Estimates for ideal, clean interfaces

estimated r2SCAN+rVV10 predicts that I4/mmm Y2BiO2(103) on Pnma LaYO3(100) (remark: this method failed a lab check: work of separation) has a work of separation of 1.32 J/m².
estimated r2SCAN+rVV10 gives a film of hexagonal Tc (0001) on half-Heusler NdPdBi (110) (remark: this method failed a lab check: work of separation) a work of separation of 2.76 J/m².
estimated r2SCAN+rVV10 predicts that the Pb (001)–WB (110) interface (remark: this method has passed no lab check, and failed one on pairs that react) has a work of separation of 1.46 J/m².
estimated r2SCAN+rVV10 gives the CuZn (110)–corundum-structured Al₂O₃ (112̄0) interface (remark: this method failed a lab check: a work of adhesion's change between two substrates) a work of separation of 0.99 J/m².
estimated r2SCAN+rVV10 gives a film of body-centered cubic W (110) on tetragonal Zr₃Te (110) a work of separation of 4.59 J/m².
estimated r2SCAN+rVV10 predicts that a film of body-centered cubic Na (110) on face-centered cubic Al (100) has a work of separation of 1.07 J/m².
estimated r2SCAN+rVV10 gives a film of orthorhombic Na₃AgO₂ (001) on tetragonal BaO₂ (001) a work of separation of 0.62 J/m².
estimated r2SCAN+rVV10 predicts that Pm-3m TbZn(100) on Fd-3m HfMo2(100) has a work of separation of 3.69 J/m².
estimated r2SCAN+rVV10 predicts that a film of GdFeO3-type SrRuO₃ (100) on TiAl3-type NbGa₃ (001) has a work of separation of 2.49 J/m².
estimated r2SCAN+rVV10 predicts that a film of tetragonal Mo₃B₂ (100) on trigonal Ag₂F (101̄0) has a work of separation of 2.79 J/m².
estimated r2SCAN+rVV10 predicts that I4/mcm Mo5Si3(100) on Fm-3m K2Te(110) (remark: this method failed a lab check: work of separation) has a work of separation of 0.94 J/m².
estimated r2SCAN+rVV10 gives a film of body-centered cubic W (111) on cubic CaTe (100) (remark: this method failed a lab check: work of separation) a work of separation of 1.31 J/m².
estimated r2SCAN+rVV10 predicts that P-6m2 ZrTe(10-10) on Pm-3m Sr3BiN(100) (remark: this method failed a lab check: work of separation) has a work of separation of 0.87 J/m².
estimated r2SCAN+rVV10 predicts that a film of L12 TmIn₃ (110) on tetragonal Zr₂Ni (110) has a work of separation of 3.01 J/m².
estimated r2SCAN+rVV10 gives a film of tetragonal PrOI (001) on monoclinic Bi₂In₄S₉ (100) a work of separation of 0.22 J/m².
estimated r2SCAN+rVV10 predicts that a film of cubic perovskite KTaO₃ (110) on monoclinic Ga₂O₃ (100) has a work of separation of 0.78 J/m².